Approximate values from a learned model for real and hypothetical materials (not first-principles results):

Al0.0625Ga0.9375N/In0.125Al0.75Ga0.125N on GaN(10−10) was studied in ML-HSE06 + spin-orbit coupling, where its predicted band gap Eg of In0.125Al0.75Ga0.125N equals 3.9 eV.
Within ML-DFT (r2SCAN), the mercury beryllium sulfide HgBeS2 (Pna2_1, #33) is found to have a κph,min of 0.74 W/mK.
Within ML-DFT (r2SCAN), La2InSb2Rh5 (P6_3mc, #186) is found to have a position of the lowest plasmon resonance of 13 eV.
Au2PdSn8CuLi2 (Pmmm, #47) was studied in ML-DFT (r2SCAN), where its atomization energy per atom with SOC equals 3.2 eV atom⁻¹.
Within ML-DFT (r2SCAN), Pd4AsP10 (R3m, #160) is found to have a position of the lowest plasmon resonance of 20 eV.
ordered Bi2S1.5Se1.5 (Cm, #8) (300 K) was studied in ML-r2SCAN+rVV10, where its τ_median of heat-conducting phonons equals 20 ps.
Within ML-DFT (r2SCAN), Ba3Ca3TeO14P2 (P321, #150) is found to have a highest longitudinal-optic mode frequency at the Brillouin zone centre of 1090 cm-1.
Within ML-r2SCAN+rVV10, Cs2SnTe4 (Pnma) is found to have an elastic constant C44 of 10 GPa.
Within ML-r2SCAN+rVV10, rhombohedral BaTiO3(11-20) covered by hexagonal Re(10-10) is found to have an interfacial dipole shift of 1.2 eV.
Within ML-DFT (r2SCAN), the Sc-Ga-In compound ScGaIn2 (I4/mmm, #139) is found to have a cohesive energy of the solid of 3.3 eV atom⁻¹.
Within ML-r2SCAN+rVV10 shifted to the HSE06 gap, TlLa8Ga3N12 (P-1) is found to have an index of refraction n for 589 nm light of 3.0.
Co2Si-type Ni2Ge(001) on tetragonal Ba2CaWO6(110) was studied in ML-r2SCAN+rVV10 with HSE06 band edges (remark: this method failed a lab check), where its EF − Ev at the interface equals 3.4 eV.